These calculated values have been blurred a little, so none is exact

polar orthorhombic HfO2, Si substituting for Hf paired with the La-on-Hf substitution at nearest-neighbour distance; approximate HSE06 (remark: the host may rearrange around La_Hf–Si_Hf(+2); the host may rearrange around La_Hf(+1)); defect-pair binding energy for La_Hf(+1) + Si_Hf(+1) → La_Hf–Si_Hf(+2): 0.57 eV
4H-SiC, S on C's site next to a vacancy of Si; approximate HSE06 (remark: S_C–v_Si can rearrange into a lower defect; v_Si can rearrange into a lower defect); binding energy when E_F lies at mid-gap: 3.64 eV
crystalline InGaZnO4, with Ga and Zn ordered in rows, N_O substitutional defect adjacent to the Al-on-Zn substitution; approximate HSE06; binding energy evaluated at the conduction band's bottom: 0.31 eV